According to an ML model of the study of adsorption in HSE06 (starting from r²SCAN's structures), the Mn2CoGaC(100) surface (P4/mmm) has an Ead of H using HSE06 of -0.40 eV.
According to ML-r2SCAN, Ga3Si (P-42m) has a plasma frequency of 7.35 eV.
According to an ML model of a dielectric-dependent hybrid+SOC, the β-Al0.5In0.25Ga1.25O3/β-Al1.25In0.5Ga0.25O3 interface grown on β-Ga2O3(001) (remark: this method failed a lab check) has a valence band discontinuity ΔEv (positive if higher in β-Al0.5In0.25Ga1.25O3) of 0.18 eV.
At the ML-r²SCAN+rVV10 with HSE06 band edges level, magnesium antimonate (001) [P42/mnm] contacted by Hf2Te(001) [C2/m] (remark: this method failed a lab check) shows an electron injection barrier of 0.17 eV.
According to ML-r²SCAN+rVV10, K2PtIn2O6 (C2/m) has an E_f of -1.60 eV/atom.
At the ML-r²SCAN+U level, CrPdF4 (P21/c) shows a mh of 3.8 m_e.
According to ML-r2SCAN, the HfTh7O16(10-14) surface (R3m) has an IP of 5.81 eV.
At the ML-r2SCAN level, HfPd8Si2 (C2/m) shows a plasma frequency of 3.79 eV.